Machine-learning estimates, not calculations

1. wurtzite BeO (space group P63mc), Cl on O's site next to Mg on Be's site: ML-predicted hybrid DFT (HSE06) (remark: shallow levels aren't counted) (+/-) thermodynamic transition level above the valence band edge 7.69 eV
2. 4H-SiC (space group P6_3mc, #186), Au_C-La_C pair: ML-hybrid DFT (HSE06) pairing energy for EF at the CBM (> 0 is attractive) 0.09 eV